The numbers that follow are not calculations or measurements: all are machine-learned estimates of what the specified method would give. Some random noise has been added.

At the surrogate r2SCAN+rVV10 level, the work of adhesion (energy per area to part the interface into relaxed surfaces, leaving the impurity where the energy is lower) for Sc(0001) on B-ended aluminium diboride-type ZrB2(0001) with 8.2 atoms of H per square nanometre where the two meet (remark: this method has passed no lab check, and failed one on pairs that react) is about 7.0 J/m².
If you need the impurity-modified work of separation for TiN(001)/Al-ended 211 MAX-type Ti2AlC(0001) with H at a dose of 1.1e15 cm^-2 between film and substrate (remark: this method has passed no lab check, and failed one on pairs that react), surrogate r2SCAN+rVV10 gives about 1.22 J/m².
The value we adopt for the surrogate r2SCAN work of separation (relaxed separated slabs minus the joined interface, per unit area, with the impurity on its preferred side) of Pd(111) deposited over an amount of O equivalent to 1/2 ML on Al-ended LiAlO2(101) (γ-LiAlO2 structure) (remark: not checked against measurements) is 0.6 J/m2.
The table lists the surrogate r2SCAN+rVV10 work of separation after relaxation for the Cr(110)/bixbyite-type Y2O3(110) junction incorporating Cl at 3.8 atoms per nm² (remark: this method failed a lab check: a work of adhesion's change between two substrates) as 1.0 J/m2.
For a film of Cu(111) on LaScO3(100) (orthorhombic perovskite structure) with a sheet density of 1.0e15 C atoms per cm² at the interface (remark: not checked against measurements), the surrogate r2SCAN work of adhesion (energy per area to part the interface into relaxed surfaces, leaving the impurity where the energy is lower) is 0.6 J/m2.
Note on the Ta(110)/YOF(0001) (rhombohedral oxyfluoride structure) interface with Mg at an areal density of 6.4 nm^-2 (remark: not checked against measurements): work of separation with surrogate r2SCAN is about 1.05 J/m².
System: Cu(001) in contact with zircon-type HfSiO4(101) across an interface containing S at 12.9 atoms per nm² (remark: this method failed a lab check: a work of adhesion's change between two substrates); functional: surrogate r2SCAN+rVV10; impurity-modified work of separation: 0.4 J/m2.
For the interface between Na(110) and Ru-ended RuSi(111) (caesium chloride structure) containing 1.33 ML of N (remark: this method has passed no lab check, and failed one on pairs that react), the surrogate r2SCAN+rVV10 relaxed film-substrate work of separation is about 1.7 J/m².
Next is an interface holding N at 5.3 atoms per nm² between Ti(0001) and Al-ended 211 MAX-type Ti2AlC(0001) (remark: not checked against measurements), where surrogate r2SCAN puts the relaxed work of separation at 3.1 J/m².
Evaluating the impurity-modified work of separation for Ag(001)/Ti2N(101) (anti-rutile structure) with N at a coverage of 0.40 ML between film and substrate (remark: this method has passed no lab check, and failed one on pairs that react) with surrogate r2SCAN+rVV10 gives 2.28 J/m².
If you need the relaxed film-substrate work of separation for Na2O(111) (antifluorite structure) coated with Ir(001), with 13.5 Cr atoms per square nanometre at the boundary (remark: this method failed a lab check: a work of adhesion's change between two substrates), surrogate r2SCAN+rVV10 gives 2.1 J/m2.
Density functional theory with surrogate r2SCAN+rVV10 puts the impurity-modified work of separation for the Ir(111)/V-ended VB2(0001) (aluminium diboride structure) interface with H at a coverage of 1/3 ML (remark: this method has passed no lab check, and failed one on pairs that react) at 4.71 J/m².
Result for an interface holding B at a dose of 1.0e15 cm^-2 between Nb(110) and anti-CdI2-type Ta2C(01-11) (remark: not checked against measurements), surrogate r2SCAN level, film-substrate work of separation (including relaxation, with the impurity remaining on the surface where it is more stable): about 4.8 J/m2.
Applied to the interface between Pt(111) and PbF2(111) (fluorite structure) containing Mg at an areal density of 6.7 nm^-2 (remark: this method failed a lab check: a work of adhesion's change between two substrates), surrogate r2SCAN+rVV10 gives the work of separation (relaxed separated slabs minus the joined interface, per unit area, with the impurity on its preferred side) as 2.1 J/m2.
